Estimated by a model fitted to DFT

According to ML-r²SCAN+rVV10, Im-3m Na(100) on Pnma PdSi(101) has a work of separation of 1.4 J/m².
According to ML-r²SCAN+rVV10, a cubic CoGa(110)/cubic ZnGa2O4(100) stack (remark: this method failed a lab check: work of separation) has a work of separation of 1.4 J/m².
At the ML-r²SCAN+rVV10 level, a tetragonal Nb3B2(100)/hexagonal Tm(10-10) stack shows a work of separation of 3.6 J/m².
At the ML-r²SCAN+rVV10 level, a γ′-Cu3Al(100)/M'-GdTaO4(11-1) stack (remark: this method failed a lab check: work of separation) shows a work of separation of 0.8 J/m².
According to ML-r²SCAN+rVV10, a hexagonal Y5Ge3(0001)/tetragonal CuAl2(110) stack has a work of separation of 2.7 J/m².
At the ML-r²SCAN+rVV10 level, a cubic SrMg(110)/tetragonal AgLaOS(102) stack (remark: this method failed a lab check: work of separation) shows a work of separation of 1.3 J/m².
At the ML-r²SCAN+rVV10 level, a tetragonal PaAs2(001)/cubic ZrRh3(110) stack shows a work of separation of 3.8 J/m².
According to ML-r²SCAN+rVV10, a CsCl-type NdCd(100)/cubic GaP(100) stack (remark: this method failed a lab check: work of separation) has a work of separation of 3.5 J/m².
At the ML-r²SCAN+rVV10 level, I4/mmm WSi2(001) on P42/mnm RuO2(101) shows a work of separation of 3.3 J/m².
According to ML-r²SCAN+rVV10, Pm-3m TmIn3(110) on Fm-3m Ni(100) has a work of separation of 3 J/m².
According to ML-r²SCAN+rVV10, GeO2(0001) (quartz type) with a RuAl(110) overlayer (remark: this method failed a lab check: a work of adhesion's change between two substrates) has a work of separation of 0.6 J/m².
At the ML-r²SCAN+rVV10 level, a cubic LaPt2(110)/cubic Nb3Sn(110) stack shows a work of separation of 3.7 J/m².
According to ML-r²SCAN+rVV10, I4/mmm NbGa3(001) on Pnma Sr2Si(001) (remark: this method failed a lab check: work of separation) has a work of separation of 1.5 J/m².
At the ML-r²SCAN+rVV10 level, a fcc Cu(111)/tetragonal La2O2Te(103) stack (remark: this method failed a lab check: work of separation) shows a work of separation of 1.2 J/m².
According to ML-r²SCAN+rVV10, an orthorhombic SrSn(010)/L21 Co2MnAl(111) stack has a work of separation of 1.9 J/m².
According to ML-r²SCAN+rVV10, a perovskite Ti3AlN(110)/orthorhombic Pb2OClF(010) stack (remark: this method failed a lab check: work of separation) has a work of separation of 1.4 J/m².